# ML estimates (not calculations)

We ran an ML model of the study of adsorption in HSE06 (starting from r²SCAN's structures) on the (12-32) face of rhombohedral Ti3ScCN [R3m, rhombohedral] and found that its ΔE_Cl* (HSE06) is -3.26 eV. We ran an ML model of the study of adsorption in HSE06+D4 (starting from r²SCAN+rVV10's structures) on the (0001) face of rhombohedral Ni9Ca2Sr [R-3m, rhombohedral] and found that its energy of adsorption of CO from the D4-corrected HSE06 hybrid functional is -2.67 eV. We ran ML-RPBE on the (101) face of orthorhombic NiPdSi [Pnma, orthorhombic] and found that its ΔE_N (RPBE) is 0.83 eV. When the (210) surface of La2ZrO5 [Pnma] is calculated with an ML model of the study of adsorption in HSE06 (starting from r²SCAN's structures), the ΔE_F* (HSE06) is 0.79 eV.